# Output of a DFT surrogate (not first-principles results)

Cu3Rh2Nb2 (R-3m) by ML-r2SCAN => shear modulus 52 GPa
MgNiP (Pnma) by ML-r2SCAN => shear modulus 64 GPa